| formula | space group | case | method | remark | defect formation energy ΔHD,q (q = +1, EF = EV) [eV] |
|---|---|---|---|---|---|
| Sr2SiO4 | No. 14 | oxygen self-interstitial, under the most favorable growth conditions for the defect | ML-r2SCAN with HSE06 band edges | further charges may be stable | 1.24 |